Predictions of a model fitted to DFT for known or invented materials

Ag₂Ni₇La₃ [#166]; ML-DFT-r2SCAN; hyperbolic window width: 0.000 eV